Approximate values from a learned model for possibly hypothetical materials.

Crystal, Theory, Remark, W_sep [J/m²]
"hexagonal MoS2(0001) grown on cubic MgAu(110), fit 2", ML-r2SCAN+rVV10, this method failed a lab check, 0.61
cubic LaMg2(100) grown on cubic Dy2O3(110), ML-r2SCAN+rVV10, this method failed a lab check, 1.45